Ba2PdV2O8 [C2/m], La on Ba's site by ML-r2SCAN with HSE06 band edges (remark: further charges may be stable) -> trap level E$_{t}$ − E$_{v}$ (+/0) 2.4 eV